Predictions of a model fitted to DFT for real and hypothetical materials

When Nb3SICl6 (space group P3m1) is calculated with ML-r²SCAN+rVV10, the electron band mass is 3.7 mₑ. When AgIn2AsSe2 (space group I-4m2) is calculated with ML-HSE06 with spin-orbit coupling where it matters, averaged at 300 K, over all directions, the average effective mass of holes with the HSE06 hybrid functional is 0.58 mₑ. When the (102) surface of YCoC2 (space group Amm2) is calculated with ML-r2SCAN, the surface formation energy is 1.79 J m-2. We ran ML-r²SCAN+rVV10 with HSE06 band edges on the IrO2(110)/1L MoTe2 junction (remark: this method failed a lab check) and found that its n-type SBH is 1.27 eV. When Ba6La4Mg3Mo5O30 (space group Fm-3m) is calculated with ML-r2SCAN, the electron band mass is 2.23 mₑ. When Hf(HSbO4)F2 (space group P2) is calculated with ML-r2SCAN, the compression modulus is 77 GPa. When tetragonal CsCoPdAs2(1 0 2) surface (space group I-4m2, No. 119) is calculated with ML-r2SCAN, the surface formation energy is 0.48 J m-2. When orthorhombic Hf7TePtSe7 (space group Amm2, No. 38) is calculated with ML-r2SCAN, the G-modulus is 49 GPa. When orthorhombic LaLu3Cl4O4 (space group Pbam, No. 55) (temperature: 300) is calculated with ML-r²SCAN+rVV10, the κL (avg., isotopically pure, 300 K, r2SCAN-BTE) is 3.13 W/(m K). When Pb3Y on top of a-Al2O3 is calculated with ML-r2SCAN (remark: a learned potential made the glass), the ideal work of separation with unrelaxed surfaces is 0.89 J m-2. We ran ML-r²SCAN with HSE06 band edges on a HfPd3/InGaP2(001) stack (remark: this method failed a lab check) and found that its n-type SBH is 0.85 eV. We ran ML-HSE06 on orthorhombic CsBe2H5 (space group Cmme, No. 67) and found that its predicted energy gap is 5.51 eV. We ran ML-r²SCAN with HSE06 band edges on an Ag3Sn/InP(001) stack (remark: this method failed a lab check) and found that its n-type SBH is 0.43 eV. We ran ML-HSEsol on monoclinic Na4Ag8Sn3Te12 (space group C2, No. 5) and found that its heat of formation is -0.37 eV per atom. We ran ML-r²SCANh on triclinic Er2AlBC12N2 (space group P-1, No. 2) (remark: without LO-TO splitting) and found that its maximum zone-center phonon frequency (no LO-TO splitting) is 1665 cm-1. We ran ML-r²SCAN+rVV10 with HSE06 band edges on Ru5Si3(010) on InGaAs2(100) [zincblende (110)], lattice match 3 (remark: this method failed a lab check) and found that its n-type SBH is -0.07 eV. We ran ML-r²SCAN, quasi-harmonic to first order on Zn6SbP4Se6O42 (space group P-1) and found that its αV/3 at 300 K (r2SCAN) is 11.9 ×10⁻⁶ K⁻¹. When tetragonal VGa2Cu(0 0 1) surface (space group I-4m2, No. 119) is calculated with ML-r²SCAN+rVV10, the surface formation energy is 1.95 J m-2. We ran ML-HSE06 on As on O's site in Zn2BeO3 (space group Imm2) (remark: further charges may be stable) and found that its (1+/0) level relative to the valence band maximum is 1.69 eV. When cubic NaInS2 (space group Fd-3m, No. 227) is calculated with ML-r²SCAN+rVV10, the low-frequency dielectric constant is 13.7. When Ca(111) on a HfGeO4(001) substrate is calculated with ML-r²SCAN+rVV10 with HSE06 band edges, the n-type SBH is 1.47 eV. We ran ML-r²SCAN+rVV10 on CsCdBr3 (space group P3121) and found that its electron band mass is 0.35 mₑ. When KNaGd2O4 (space group Pbcn) is calculated with ML-r2SCAN, the predicted energy gap is 4.20 eV. When Na6Ga2Hg3Ge6S21 (space group P-1) is calculated with ML-rev-vdW-DF2, the predicted energy gap is 1.82 eV. We ran ML-HSE06 + SOC on CdS0.25Te0.75/Cd0.875Mg0.125Te on CdTe(110) (remark: this method failed a lab check) and found that its valence-band offset (CdS0.25Te0.75 minus Cd0.875Mg0.125Te) is -0.01 eV. We ran ML-r²SCAN, quasi-harmonic to first order on CaGeAs2 (space group I-42d) and found that its αV/3 at 300 K (r2SCAN) is 11.5 ×10⁻⁶ K⁻¹. When Si8Ag (space group I4/mmm) is calculated with ML-r2SCAN, the heat of formation is 0.15 eV per atom. When tetragonal Cs5CuO2S(1 0 1) surface (space group P4/mmm, No. 123) is calculated with ML-r²SCAN+rVV10, the surface formation energy is 0.26 J m-2. When Te vacancy in KHoCdTe3 (space group Cmcm) is calculated with ML-r²SCAN+rVV10 with HSE06 band edges (remark: further charges may be stable; 4f levels left out), the (1+/0) level relative to the valence band maximum is 0.52 eV. We ran ML-r²SCAN+rVV10 on triclinic C30H24CoN4O14 (space group P-1, No. 2) and found that its heat of formation is -0.38 eV per atom. When non-crystalline P15Se85 is calculated with ML-r2SCAN (remark: a learned potential made the glass), the static relative permittivity is 9.4. When a Ni/CdTe(001) stack is calculated with ML-r2SCAN, the specific interfacial energy is 1.24 J m-2.